Surrogate-model predictions

c-boron nitride, gallium-arsenic pair (Ga_N–As_B) | surrogate HSE06 (remark: shallow levels aren't counted) | (+2/+1) defect level above the top of the valence band: 1.33 eV
α-Al2O3 (R-3c), vacancy of O next to interstitial Ni | ML-predicted HSE06 (remark: shallow levels aren't counted) | (+3/+2) defect level above the top of the valence band: 2.07 eV
baddeleyite-type hafnium oxide, nickel-vacancy pair (Ni_i–V_Hf) | ML-HSE06 | pairing energy for Fermi level at the host's own trapped hole's level (positive if bound): 0.98 eV
ZB gallium arsenide, selenium-rhenium pair (Se_As–Re_Ga) | ML-predicted HSE06 | pairing energy for Re_Ga× + Se_As• -> (Re_Ga-Se_As)• (positive if bound): 0.3 eV
2H-WSe2 (P63/mmc), Ag on W's site next to Ta on W's site | surrogate HSE06 (remark: shallow levels aren't counted) | (-2/-3) defect level above the top of the valence band: 1.34 eV
zinc-blende gallium antimonide (F-43m, #216), titanium-aluminum pair (Ti_Ga–Al_Ga) | estimated HSE06 | pairing energy for Al_Ga× + Ti_Ga• -> (Al_Ga-Ti_Ga)• (positive if bound): -0.01 eV
bixbyite indium oxide (Ia-3, #206), silicon-molybdenum pair (Si_In–Mo_In) | ML-predicted HSE06 | pairing energy for Fermi level in the middle of the gap (positive if bound): -0.2 eV
cubic iridium (Fm-3m, #225), chromium–vacancy pair moving on the iridium sublattice, fcc | surrogate r2SCAN | migration barrier: 2.36 eV
4H-silicon carbide, gallium-boron pair (Ga_C–B_C) | surrogate HSE06 | pairing energy for B_C′ + Ga_C× -> (B_C-Ga_C)′ (positive if bound): 0.48 eV
cubic diamond (carbon), oxygen-iron pair (O_i–Fe_i) | estimated HSE06 (remark: shallow levels aren't counted) | (+2/+1) defect level above the top of the valence band: 0.69 eV
tungstenite (tungsten disulfide) (P6_3/mmc, #194), oxygen-fluorine pair (O_i–F_S) | estimated HSE06 (remark: shallow levels aren't counted) | (+1/-1) defect level above the top of the valence band: 0.49 eV
zinc-blende gallium phosphide, selenium-lanthanum pair (Se_P–La_Ga) | estimated HSE06 | pairing energy for La_Ga× + Se_P• -> (La_Ga-Se_P)• (positive if bound): 0.13 eV